Surrogate-model predictions

SrPd2 (111) (Fd-3m)/Ir (111) (Fm-3m) was studied in ML-predicted r2SCAN+rVV10, where its interface separation energy equals 3 J m-2. Within ML-predicted r2SCAN+rVV10, GeSe (001) (Pnma)/CdTe (110) (F-43m) is found to have an interface separation energy of 0.2 J m-2. Within ML-predicted r2SCAN+rVV10, Ta (110) (Im-3m)/ZrOS (110) (P213) (remark: this method failed a lab check: work of separation) is found to have an interface separation energy of 2.6 J m-2. Within ML-predicted r2SCAN+rVV10, MoSe2 (0001) (P63/mmc)/BeTe (100) (F-43m) is found to have an interface separation energy of 0.3 J m-2. P4/mmm MnIr(101) on Pmc21 AlInN2(100) [wurtzite (11-20)] was studied in ML-predicted r2SCAN+rVV10 (remark: this method failed a lab check: work of separation), where its interface separation energy equals 2.5 J m-2.